Machine-learning estimates for known or invented materials (not simulated directly).

ML-r2SCAN+rVV10 gives amorphous Sn62Sb33Zn5 oxide (remark: a learned potential made the glass) a per-atom formation energy of -1.66 eV/atom.